Output of a DFT surrogate for materials that may not exist:

Crystal, Space group, Case, Theory, Remark, Result
BiNd₆LaO₁₂, "R3̄, rhombohedral", Mn atom occupying a La lattice site (MnLa), "an ML model of the study of a defect (r2SCAN, against HSE06's band edges)", further charges may be stable, "formation energy of the defect with the Fermi level at mid-gap, under growth conditions that favour it 0.36 eV"
PtCuTi, "Pnma, orthorhombic", "Cu–Pt antisite pair, charge: 0", ML-r2SCAN, -, ΔE for site exchange of a nearby atom pair 0.57 eV
Zn(0001) on PbWO4(001) (scheelite structure), -, -, ML-r2SCAN+rVV10, this method failed a lab check, interface separation energy 0.40 J/m^2
HgSb2, P43212, -, ML-r2SCAN, -, direction-averaged phonon thermal conductivity of the isotopically pure crystal at room temperature from the Boltzmann transport equation with r2SCAN 1.00 W m⁻¹ K⁻¹